Surrogate-model predictions

When Tm(0001) (P6_3/mmc) grown on Ni2In3(0001) (P-3m1) is calculated with ML-predicted r²SCAN+rVV10, the ideal work of separation (W_sep) is 2.88 J m⁻².